# ML estimates for real and hypothetical materials

Crystal & Functional & Remark & Material density [g/cm3] \\
\hline
amorphous Al45Hf41Y14 oxide & ML-r²SCAN+rVV10 & a learned potential made the glass & 6.47 \\
hafnium-boron-phosphorus glass (74 at.% Hf, 20 at.% B and 6 at.% P) & ML-r2SCAN & a learned potential made the glass & 12.81 \\
amorphous Hf$_{16.2}$Al$_{12.8}$Sr$_{9.7}$O$_{61.3}$ & ML-r²SCAN+rVV10 & a learned potential made the glass & 6.23 \\
amorphous Hf54Y33Co13 oxide & ML-r²SCAN+rVV10 & a learned potential made the glass & 7.74 \\
amorphous Si41La37Zr22 oxynitride with 28% N & ML-r²SCAN+rVV10 & a learned potential made the glass & 4.91 \\
amorphous Si$_{3}$Se$_{7}$ & ML-r²SCAN+rVV10 & a learned potential made the glass & 3.32 \\
amorphous Si$_{24.3}$Sn$_{9}$O$_{66.7}$ & ML-r²SCAN+rVV10 & a learned potential made the glass & 3.21 \\
amorphous Ge53Zr47 oxide & ML-r²SCAN+rVV10 & a learned potential made the glass & 4.74 \\
amorphous Al$_{18.7}$La$_{10.3}$Hf$_{9.2}$O$_{61.8}$ & ML-r²SCAN+rVV10 & a learned potential made the glass & 5.80 \\
amorphous Sr$_{32.2}$K$_{28.6}$O$_{24.7}$N$_{14.5}$ & ML-r²SCAN+rVV10 & a learned potential made the glass & 3.59 \\
amorphous In$_{29.9}$Ga$_{5.9}$Sn$_{3.5}$O$_{60.7}$ & ML-r²SCAN+rVV10 & a learned potential made the glass & 6.67 \\
amorphous Ta$_{24.2}$Al$_{6.1}$O$_{69.7}$ & ML-r²SCAN+rVV10 & a learned potential made the glass & 6.87 \\